Surrogate-model predictions for possibly hypothetical materials.

We ran ML-r2SCAN + spin-orbit coupling on CsNaPbCl6 (P312) and found that its valence-band linear Rashba/Dresselhaus spin-splitting coefficient is 0.106 eV Å.